Values estimated by a neural network for real and hypothetical materials (not simulated directly).

## monoclinic CuHf(AsO₄)₂ (#12)
ML-HSE06 results
estimated bandgap energy: 4.03 eV

## CsIn5S8 (C2/m), (110) surface, from the bulk band edges
ML-HSE06 results
ionization potential: 5.87 eV

## trigonal NiSb₂O₆ (#150)
ML-r2SCAN+U results
conduction-band effective mass: 0.272 m₀

## hexagonal Y₄S₃Br (#194)
ML-r2SCAN results
estimated bandgap energy: 0.00 eV

## amorphous N54Zr46 oxynitride with 42% N
ML-r2SCAN+rVV10 results
remark: a learned potential made the glass
mass density: 4.56 g/cm3

## NbTl on amorphous HfO2
ML-r2SCAN results
remark: a learned potential made the glass; this method failed a lab check
gate electrode EWF: 3.97 eV

## monoclinic Tl₃CuP₂S₇ (#14)
ML-r2SCAN+rVV10 results
effective mass (holes): 3.16 m₀

## Mg2NF (Pna21)
ML-r2SCAN results
effective mass (holes): 3.3 m₀